Crystal & Space group & Case & Theory & Remark & Result \\
\hline
K4SnO4 & P-1 & F on O's site, in the growth that favours it most & ML-r2SCAN with HSE06 band edges & further charges may be stable & formation energy (EF = Eg/2) 0.34 eV \\
Fe(110) on MoSi2(110) (molybdenum disilicide structure) & - & - & ML-r2SCAN+rVV10 & this method failed a lab check & work of separation 4.47 J m⁻² \\
trigonal Ni2HfGa & P3m1, trigonal & - & ML-r²SCAN & - & rigidity modulus 70 GPa \\
tetragonal Au3AgSb2 & I4/mmm, tetragonal & - & ML-r²SCAN & - & bulk modulus B 94 GPa \\
cubic Y3Ga5Se12 & Ia-3d, cubic & - & ML-r2SCANh & - & static relative permittivity 13.9 \\
RuIn3 & P42/mnm & Pm on In's site & ML-r2SCAN with HSE06 band edges & further charges may be stable; 4f levels left out & donor level (+/0) above Ev 0.13 eV \\
rhombohedral CsBe2(BO3)F2 & R-3c, rhombohedral & temp. 300 K & ML-r²SCAN & - & isotopically pure κph 3.3 W/m-K \\
CoSiSe3 & P-31m & (2-1-12) surface & ML-r2SCAN+rVV10 & - & γ_surf 0.41 J m⁻² \\